Machine-learning estimates for real and hypothetical materials (not calculations).

[ML-r2SCAN+rVV10] Cu2MgGeTe4(101) [I-4]: surface energy = 0.51 J/m²
[ML-r2SCAN+rVV10] Ni2B(101) with a Mo(110) overlayer (remark: this method failed a lab check): work of separation = 4.96 J/m²
[ML-r2SCAN with HSE06 band edges] BaMoO4 [P2_1/c], vacancy on the O sublattice (remark: further charges may be stable): transition level above valence band (0/-1) = 5.29 eV
[ML-r2SCAN+rVV10] EuGd2Te4 [Pnma] (remark: without LO-TO splitting): highest zone-center phonon = 159 cm⁻¹
[ML-HSE06 + spin-orbit coupling] InxGa1−xAs (x = 0.9375)/Al0.5Ga0.5As0.5625Sb0.4375 interface (substrate: GaSb(110)) (remark: this method failed a lab check): electron barrier from the first layer into the second = 0.76 eV
[ML-r2SCAN+rVV10] LaInO3(010) with a RuAl(110) overlayer (remark: this method failed a lab check): work of separation = 2.49 J/m²
[ML-DFT (r2SCAN)] ZrSc4Mn4Nb3Al12 [R3m]: bulk modulus = 109 GPa
[ML-DFT (r2SCAN)] RaH2 [Fm-3m]: shear modulus = 16.0 GPa
[ML-r2SCAN with hybrid band edges] amorphous Lu0.9Nb0.1O1.6 on GaN (remark: a learned potential made the glass; this method failed a lab check): electron barrier = 1.36 eV
[ML-r2SCAN+rVV10] LaOBr(001) with a Bi(0001) overlayer (remark: this method failed a lab check): work of separation = 0.22 J/m²
[ML-hybrid DFT (HSE06)] Li4CoFeS4 [P3m1], N substitutional on S (remark: further charges may be stable): transition level above valence band (0/-1) = 0.76 eV
[ML-r2SCAN+rVV10] Ca(100)/CuBSe2(101), fit 2 (remark: this method failed a lab check): work of separation = 2.00 J/m²
[ML-r2SCAN+rVV10] LiPaSb2S6 [R3]: hole mass = 1.24 m_e
[ML-DFT (r2SCAN)] GaB3P4 [P-43m]: mean linear thermal expansion at 300 K = 3.9 ppm/K
[ML-DFT (r2SCAN)] Ba4Sr5B6N12 [P-43m]: estimated band gap = 2.46 eV
[an ML model of a dielectric-dependent hybrid + spin-orbit coupling] PbHfxSn1−xO3 (x = 0.75)/LaAlO3 interface (substrate: Sr0.5Pb0.5Hf0.5Sn0.5O3(001)) (remark: this method failed a lab check): electron barrier from the first layer into the second = 0.92 eV
[an ML model of the study of a defect (r2SCAN, against HSE06's band edges)] Bi2Mo3O12 [P21/c], interstitial Li (remark: further charges may be stable): defect's formation energy in mid-gap, under the growth that favours it = -0.29 eV
[ML-r2SCAN+rVV10] GdH15WC11O19 [P-4m2]: estimated band gap = 2.29 eV
[ML-r2SCAN+rVV10] a-Si0.872C0.128:H (14 at.% H, density 2.402 g/cm³) (remark: a learned potential made the glass): Young's modulus = 122 GPa
[ML-DFT (r2SCAN)] Mg4O3S [I-42m]: electron effective mass = 0.34 electron masses
[ML-DFT (r2SCAN)] Zr3As2 [Pnma]: plasma frequency = 2.07 eV
[ML-DFT (r2SCAN)] Al5In4 [I4/mmm]: formation energy = 0.14 eV per atom
[ML-r2SCAN+rVV10] Sc4NiTe [P2_1/m]: estimated band gap = 0.00 eV
[ML-DFT (r2SCAN)] a-HfO2/largely disordered ZrPt interface (remark: a learned potential made the glass): unrelaxed work of separation = 3.84 J/m²
[ML-r2SCAN+rVV10 with HSE06 band edges] CuZn(110) on Si3N4(10−10) (α-silicon nitride structure): electron barrier = 4.00 eV
[ML-r2SCAN+rVV10] W2OS3 [Cmcm]: electron effective mass = 0.62 electron masses
[ML-r2SCAN with HSE06's shift] a-Si-P-Al-O (cation ratio Si:P:Al = 78:17:5) (remark: a learned potential made the glass; this method failed a lab check): estimated Tauc gap = 7.75 eV
[ML-r2SCAN+rVV10] a-(Sn0.77Hf0.11Si0.07Zr0.05)O2 (remark: a learned potential made the glass): formation energy = -2.11 eV/atom
[ML-r2SCAN+rVV10] Ca-ended CaTiO3(010) with a CuAu(101) overlayer (remark: this method failed a lab check): work of separation = 0.89 J/m²
[ML-DFT (r2SCAN)] Hg in Pd at 800 K: free energy of segregation to grain boundaries = -0.22 eV
[ML-r2SCAN+rVV10] MoSe2(0001)/ScAlN2(100) [wurtzite (11-20)], fit 2 (remark: this method failed a lab check): work of separation = 0.56 J/m²
[ML-DFT (r2SCAN)] Mn [Pm-3n], dilute Ge solute: heat of solution from its element = -0.59 eV